ML-DFT (r2SCAN) gives a-S$_{0.65}$Sb$_{0.27}$Ge$_{0.08}$ (remark: a learned potential made the glass) a static dielectric constant of 14.3.